Surrogate-model predictions

With ML-estimated r2SCAN+rVV10, we obtain for the P63/mmc Be (10-11)/Fm-3m Al (100) interface a work of separation per unit area of 2.39 J m-2.
With ML-estimated r2SCAN+rVV10, we obtain for P6/mmm YbSi2(11-20) on P-3m1 Sc2C(01-11) a work of separation per unit area of 1.89 J m-2.
With ML-estimated r2SCAN+rVV10, we obtain for R-3m Ti5Al2C3(0001) on R-3m B6O(10-11) (remark: this method failed a lab check: work of separation) a work of separation per unit area of 5.6 J m-2.
With ML-estimated r2SCAN+rVV10, we obtain for Pnma NiSi(111) on Pmmn TaNi3(010) a work of separation per unit area of 4.69 J m-2.